Estimates, from a fitted model

# ML-estimated polycrystalline bulk modulus [GPa]; ML-estimated average atomic volume [Å³/atom]; ML-estimated enthalpy of formation from the elements [eV per atom]
Ba3PO5, 78 16.7 -3.2
TaN₁₂, 12.0 15.9 0.47
CuAsC₂O₈, 29.2 13.5 -1.3
SmGa₃, 70 20 -0.58
Ti₀.₀₅Zr₀.₉₅FeP, 170 14.2 -1.1
Sc₈S₉O₃₀, 47.5 13.8 -2.4
CdV₂S₆, 49.3 19.3 -0.78
PbZn(TiO₃)₂ (space group R-3m), 103 12.0 -2.6
Ta₀.₇₅Nb₀.₂₅Ni₃, 220 12.3 -0.34
EuGe₂O₂N₂, 98 14.1 -1.5
Tb₃Ti₂O₇, 147 12.5 -3.6
LiBr₀.₄₉Cl₀.₅₁, 30.1 19.2 -2.0
Yb2Os2O7, 208 11.7 -2.3
CrSeO₆ (space group C2/c), 20.7 14.4 -1.1
LiBaO₂, 74 14.7 -2.3
Sm₂MoO₅, 149 13.7 -3.2
Dy₃AsO₇, 146 13.0 -3.3
cobalt monohydride, 196 6.5 0.01
Zr₃Bi₆W₂O₂₁, 93 13.7 -2.2
Tl₄FeGe₂As₂S₁₀, 25.8 25 -0.40
AsO₂F, 28.2 12.6 -1.6
KInCoPO6, 88 12.8 -2.1
MnPr₀.₀₁Ni₂.₉₉, 162 11.7 -0.16
Sn0.5Ca0.5S, 48.7 24 -1.5
Pr₂Zr, 40.8 31 -0.07
Ca₀.₀₀₈Mg₀.₀₇₂Al₂Mn₀.₇₄Fe₀.₁₈O₄, 200 9.9 -3.1
Mg₁₀Ge₃O₁₆, 134 10.3 -2.8
Mg3BiSeI7, 19.9 35 -0.9
Rh₂Au₃, 200 15.6 0.11
Al4Bi2S9, 33.8 23 -1.0
CuNi2Te3, 73 19.7 -0.24
LaRh₄Sb₁₂, 96 24 -0.47